Surrogate-model predictions

compound & method & remark & separation work [J/m^2] \\
\hline
film of Im-3m Li(100) on Fm-3m Pt(110) & ML-predicted r2SCAN+rVV10 & - & 4.08 \\
C2/m Ni3Sn4(001) on Imma Ca3GeO(121) & ML-predicted r2SCAN+rVV10 & this method failed a lab check: work of separation & 1.32 \\
film of Im-3m Nb(110) on P-3m1 CaCd2Sb2(0001) & ML-predicted r2SCAN+rVV10 & this method failed a lab check: work of separation & 1.94 \\
film of Fm-3m HfN(100) on Pm-3m Pd3Sn(100) & ML-predicted r2SCAN+rVV10 & - & 3.32 \\
film of I4/m Ti5Se4(100) on Fm-3m CaO(100) & ML-predicted r2SCAN+rVV10 & this method failed a lab check: work of separation & 0.3 \\
film of Fm-3m AgBr(110) on F-43m CdTe(110) & ML-predicted r2SCAN+rVV10 & - & 0.45 \\
film of I41/amd Sn(110) on F-43m SiC(111)B & ML-predicted r2SCAN+rVV10 & this method failed a lab check: work of separation & 2.22 \\
film of I4/mmm Sr3Ti2O7(001) on Fm-3m LiI(100) & ML-predicted r2SCAN+rVV10 & - & 0.39 \\
film of P6222 NbSi2(10-10) on I-42d AgGaTe2(101) & ML-predicted r2SCAN+rVV10 & this method failed a lab check: work of separation & 1.66 \\
I-42m Cu2CdSnTe4(001) on R3m CsGeI3(11-20) & ML-predicted r2SCAN+rVV10 & - & 0.19 \\
film of P63/mmc Mg(0001) on Pnma PdGe(111) & ML-predicted r2SCAN+rVV10 & - & 2.11 \\
film of P4mm BaTiO3(110) on P213 RuSi(110) & ML-predicted r2SCAN+rVV10 & - & 1.37 \\
Fm-3m Ca(100) on Im-3m Mo(100) & ML-predicted r2SCAN+rVV10 & - & 1.85 \\
film of Pm-3m YPt3(110) on Fm-3m Ag(110) & ML-predicted r2SCAN+rVV10 & - & 3.57 \\
film of I41/amd Sn(101) on P4mm PbTiO3(100) & ML-predicted r2SCAN+rVV10 & this method failed a lab check: work of separation & 0.58 \\
Immm V3B4(001) on Fm-3m TiN(100) & ML-predicted r2SCAN+rVV10 & - & 5.89 \\